# Machine-learning estimates for materials that may not exist

We ran ML-HSE06 with spin–orbit coupling on Al0.875Ga0.125Sb/GaSb on InAs(001) (remark: this method failed a lab check) and found that its CBM of GaSb relative to Al0.875Ga0.125Sb is -0.37 eV.
We ran ML-DFT (r2SCAN) on the (10-14) facet of CoNa6S4 (space group R3) and found that its ionization energy is 3.28 eV.
We ran ML-DFT (r2SCAN) on CuRbS (space group P63/mmc) and found that its electronic contribution to the dielectric constant from r2SCAN is 5.62.
We ran ML-DFT (r2SCAN) on lithium nitrate (space group R3c) and found that its static ε_r is 5.77.